Surrogate-model predictions

ZrGe(001) (Pnma) deposited on K$_2$PdCl$_6$(111) (Fm$\bar{3}$m) | ML-estimated r²SCAN+rVV10 (remark: this method failed a lab check: work of separation) | work of separation 1.52 J/m2
P-421m BaSe3(100) on Pna21 ZnCl2(100) | ML-estimated r²SCAN+rVV10 | work of separation 0.71 J/m2